Neural-network predictions for real and hypothetical materials (not first-principles results):

Ge14H11CdClAs4S (#2); ML-r2SCAN+rVV10; elastic constant (C66): 14 GPa
Y3Ge5 on GaN(10-10); ML-r2SCAN with HSE06 band edges (remark: this method failed a lab check); hole barrier: 2.3 eV
ZnBeSi2N4 (I-4), Al on Zn's site; ML-r2SCAN with HSE06 band edges (remark: further charges may be stable); transition level below conduction band (+1/0): 0.1 eV
C8H14K2O12 (#14); ML-r2SCAN+rVV10; electron density of states mass: 8 m_e
Sr6SeS5 (#12), La replacing Sr, at the chemical potential limit most favorable to the defect; ML-r2SCAN+rVV10 with HSE06 band edges (remark: further charges may be stable); formation energy with Fermi level at valence band top (charge +1): -2.7 eV
Ta5Mo4Ir (#123); ML-DFT-r2SCAN; Poisson ratio: 0.35
NaAg3O2 (#72); ML-DFT-r2SCAN; vibrational free energy (600 K): -146 meV/atom
Ba2MnZrO6 (#225); ML-r2SCAN+U shifted to the HSE06 gap; efficiency of an ideal solar cell 0.5 μm thick by direct absorption: 2 %